Surrogate-model predictions

Within ML-HSE06, Fe at an interstitial site adjacent to As on the N site (Fe_i–As_N) in wurtzite aluminum nitride in P63mc (remark: shallow levels aren't counted) is found to have a (+/0) thermodynamic transition level above the valence band edge of 3.46 eV.